Machine-learning estimates for materials that may not exist.

YPd8Au2 in C2/m by ML-DFT-r2SCAN => shear modulus G 45.4 GPa
Ca2EuRuO6 in Pc, monoclinic by ML-DFT-HSE06 => optical dielectric constant 4.83
Y4V4CoSb8Ir7 in P-1, C on Sb's site, in the growth that favours it most by ML-r2SCAN with HSE06 band edges (remark: further charges may be stable) => midgap formation energy 4.40 eV
Cd5SeO4 in P3m1, trigonal by ML-r2SCAN+rVV10 (remark: without LO-TO splitting) => top zone-centre optical mode 482 1/cm
SiLaON glass (32 at.% Si, 3.6 at.% La, 54.8 at.% O and 9.7 at.% N) by ML-DFT-HSE06 (remark: a learned potential made the glass) => predicted band gap Eg including band-tail states 4.81 eV
USiHgGe6O12 in C2/c by ML-r2SCAN and HSE06 => optical dielectric constant 3.80
MgSc2AlPO5 in P-1 by ML-DFT-r2SCAN => isotopically pure average lattice thermal conductivity at 300 K (r2SCAN, BTE) 8.9 W/(m·K)
KNbO3/AgTaO3 heterojunction (substrate: LaScO3(001)) by an ML model of a dielectric-dependent hybrid with spin–orbit coupling (remark: this method failed a lab check) => conduction band offset Ec(AgTaO3) − Ec(KNbO3) 0.76 eV
ScSe on InAs(001) by ML-r2SCAN with HSE06 band edges (remark: this method failed a lab check) => n-type Schottky barrier height -0.44 eV
cubic Lu2O3, Lu vacancy migration, ion charge: 3, path: the easiest by ML-HSE06 on a learned potential's paths => migration energy 2.46 eV
Sn in I41/amd, dilute Nb solute by ML-DFT-r2SCAN => ΔH_sol (elemental solute reference) 1.62 eV
CaTiO3/Ba0.5Sr0.5Ti0.25Ge0.75O3 heterojunction (substrate: La0.5Y0.5ScO3(001)) by an ML model of a dielectric-dependent hybrid with spin–orbit coupling (remark: this method failed a lab check) => conduction band offset Ec(Ba0.5Sr0.5Ti0.25Ge0.75O3) − Ec(CaTiO3) -0.24 eV